Estimates, from a fitted model

# ML-estimated melting temperature [kelvin]; ML-estimated thermal conductivity [W/(m K)]; ML-estimated heat of formation [eV/atom]
Co3P = 1400 3.55 -0.40
InP₁₃ = 870 4.19 -0.06
Hf₅SnTe₆H₅Br₆ = 920 1.59 -0.96
Al₂TeO₂ = 1700 6.8 -2.46
Li₂CdGeSe₄ [Pmn2₁, No. 31] = 1000 2.02 -0.87
TbH₂I = 1300 2.85 -1.00
Hf₃Al₂ = 2000 15.9 -0.40
LaCdInS₄ = 1400 1.39 -1.37
MnAgSb = 1000 1.66 -0.08
Sr₂VBiO₆ = 1500 1.53 -2.63
NaScCuP₂S₇ = 1000 1.26 -0.91
LuTlTe₂ = 1500 0.99 -1.09
K₂ZnGeS₄ = 1100 1.37 -1.10
CuAs(PSe₃)₂ = 700 1.76 -0.17
Pd₀.₇₂W₀.₂₈ [Fm3̄m, No. 225] = 1800 34.1 -0.06
K3Tm2F9 = 1200 2.15 -3.84